Estimates, from a fitted model

Each compound, then its ML-estimated hardness [GPa]
Fe2MoGe4 = 6.7
SiH2 = 1.77
Si3As4 = 6.0
Na3Ho2Sn2SbS11 = 1.85
TbCuB4 = 20.4
Al8Fe4La = 8.4
orthorhombic P4Rh (Pnnm) = 12.2
HfTiVW = 4.89
tetragonal Mo3In2SiB2 (I4/mcm) = 7.0
Nd11Ni4Sn9 = 3.69
Zr0.6Nb0.4B2 = 20.9
Si3Pt7 = 6.3
orthorhombic TiGe (Pnma) = 8.6
PCoNiCr = 7.6
Co0.04CuPd0.96O2 = 5.9
B2SnC = 9.9
Mn22Zn25SiRh = 4.04
K2InV2S7 = 1.54
WSO = 10.0
EuCu2Si0.68Ge1.32 = 4.47
RbBa2Ge17 = 3.56
Hf0.17Nb0.83B2 = 24.3
Tl5I3Br2 = 0.204
monoclinic Fe2TiCl6O (P2_1/c) = 1.74
cubic In2FeTe4 (Fd-3m) = 1.77
cubic TcRh (Pm-3m) = 3.59
Rb3VSe4 = 0.92
Er2BiTe2 = 1.97
Sr9Lu6P2O23 = 6.8